Estimated by a model fitted to DFT

According to estimated DFT-HSE06, Hf on Ga's site next to Te on As's site in zinc-blende GaAs (space group F-43m) has a pairing energy (> 0 is attractive) for Hf_Ga^+ + Te_As^+ + 2 e⁻ → (Hf_Ga-Te_As)^0 of -0.08 eV.
At the ML-predicted DFT-HSE06 level, Zr_Si–Ba_Si in alpha-quartz SiO2 shows a pairing energy (> 0 is attractive) for Ba_Si^- + Zr_Si^0 → (Ba_Si-Zr_Si)^- of 0.63 eV.
At the ML-DFT-HSE06 level, P_Zn–B_In in monoclinic Ga1 In1 O4 Zn1 (space group P2/m) (an ordered alloy) shows a pairing energy (> 0 is attractive) for B_In^0 + P_Zn^3+ → (B_In-P_Zn)^3+ of 0.59 eV.
According to ML-predicted DFT-HSE06, Li_i–P_Si in diamond cubic Si (space group Fd-3m) has a pairing energy (> 0 is attractive) for P_Si^+ + Li_i^+ → (P_Si-Li_i)^2+ of -0.55 eV.
At the ML-DFT-HSE06 level, Cd_In–B_In in zinc-blende InP shows a pairing energy (> 0 is attractive) for Fermi level at the valence band maximum of 0.04 eV.
According to estimated DFT-HSE06, Ga_In–Be_In in cubic In2O3 (remark: shallow levels aren't counted) has a trap level Et − Ev (0/-) of 1.27 eV.
According to ML-predicted DFT-HSE06, Mg on Be's site next to interstitial C in wurtzite BeO (space group P63mc) (remark: shallow levels aren't counted) has a trap level Et − Ev (2+/+) of 3.16 eV.
At the estimated DFT-HSE06 level, Mg_B–F_N in hexagonal BN (remark: shallow levels aren't counted) shows a trap level Et − Ev (+/0) of 3.79 eV.
At the estimated DFT-HSE06 level, Cr_i–In_Mg in rock-salt MgO (remark: shallow levels aren't counted) shows a trap level Et − Ev (3+/2+) of 2.64 eV.
At the ML-estimated DFT-HSE06 level, Sn on Si's site next to Zn on Si's site in HfSiO4 (space group I41/amd) shows a pairing energy (> 0 is attractive) for neutral defects of 0.25 eV.
At the ML-estimated DFT-HSE06 level, N_O–Ba_Hf in ferroelectric orthorhombic HfO2 shows a pairing energy (> 0 is attractive) for Ba_Hf^2- + N_O^2+ → (Ba_Hf-N_O)^0 of 1.82 eV.
According to ML-DFT-HSE06, Ag on Zr's site next to interstitial Fe in monoclinic ZrO2 (space group P21/c) has a pairing energy (> 0 is attractive) for Ag_Zr^2- + Fe_i^2+ → (Ag_Zr-Fe_i)^0 of 2.55 eV.
At the surrogate DFT-r2SCAN level, As diffusing interstitially in orthorhombic YF3 (charge state -1) shows a migration barrier of 0.65 eV.
At the ML-DFT-HSE06 level, S_C–As_Si in 4H-SiC shows a pairing energy (> 0 is attractive) for As_Si^+ + S_C^2+ → (As_Si-S_C)^3+ of -1.49 eV.
According to ML-predicted DFT-HSE06, vanadium at an interstitial site paired with a Cd-for-Al substitution in α-Al2O3 has a pairing energy (> 0 is attractive) for neutral defects of 6.07 eV.
According to estimated DFT-HSE06, Na_i–F_O in romarchite (SnO) has a pairing energy (> 0 is attractive) for F_O^+ + Na_i^+ → (F_O-Na_i)^2+ of -0.17 eV.